Machine-learning estimates, not calculations

ML-r²SCAN+rVV10 predicts that orthorhombic Ca$_2$SiO$_4$(100) grown on rhombohedral YOF(01$\bar{1}$2) has a W$_{sep}$ of 0.8 J/m2.

ML-r²SCAN+rVV10 predicts that tetragonal Ta$_5$Si$_3$(101) grown on cubic ScPd$_3$(111) has a W$_{sep}$ of 3.8 J/m2.

ML-r²SCAN+rVV10 predicts that cubic SrTiO$_3$(110) grown on rhombohedral Bi$_2$Te$_3$(0001) has a W$_{sep}$ of 0.3 J/m2.

ML-r²SCAN+rVV10 predicts that TaN(10$\bar{1}$1) [P$\bar{6}$m2] grown on tetragonal LuPO$_4$(110) (remark: this method failed a lab check: work of separation) has a W$_{sep}$ of 1.6 J/m2.

ML-r²SCAN+rVV10 gives R-3m Bi(01-12) on P-3m1 HfTe2(0001) a W$_{sep}$ of 0.3 J/m2.

ML-r²SCAN+rVV10 gives half-Heusler VFeSb(110) grown on orthorhombic SrGd$_2$O$_4$(001) a W$_{sep}$ of 1.6 J/m2.

ML-r²SCAN+rVV10 gives R3m MoS2(0001) on I4/mmm Sr3Ti2O7(001) a W$_{sep}$ of 0.5 J/m2.

ML-r²SCAN+rVV10 gives Mo(110) on a Re-terminated ReB$_2$(0001) substrate (remark: this method has passed no lab check, and failed one on pairs that react) a W$_{sep}$ of 6.5 J/m2.

ML-r²SCAN+rVV10 predicts that PuBr3-type DyCl$_3$(010) grown on monoclinic MgMoO$_4$(110) has a W$_{sep}$ of 0.2 J/m2.

ML-r²SCAN+rVV10 gives orthorhombic Nb$_3$B$_4$(001) grown on orthorhombic HfSi$_2$(010) a W$_{sep}$ of 4.3 J/m2.

ML-r²SCAN+rVV10 gives Heusler Co$_2$MnSn(111) grown on hexagonal Ru(10$\bar{1}$1) a W$_{sep}$ of 5.1 J/m2.

ML-r²SCAN+rVV10 gives trigonal BeF$_2$(10$\bar{1}$0) grown on cubic antiperovskite Ca$_3$PN(110) a W$_{sep}$ of 0.9 J/m2.

ML-r²SCAN+rVV10 predicts that Al(111) on a Ta-terminated Ta$_2$N(0001) substrate (remark: this method has passed no lab check, and failed one on pairs that react) has a W$_{sep}$ of 4.3 J/m2.

ML-r²SCAN+rVV10 predicts that cubic YSe(100) grown on perovskite NdScO$_3$(101) (remark: this method failed a lab check: work of separation) has a W$_{sep}$ of 1.4 J/m2.

ML-r²SCAN+rVV10 gives P63/mmc Mg(10-10) on P6/mmm YB2(10-11) a W$_{sep}$ of 1.7 J/m2.

ML-r²SCAN+rVV10 gives hexagonal BaAg$_5$(11$\bar{2}$1) grown on fcc Ni(111) a W$_{sep}$ of 2.4 J/m2.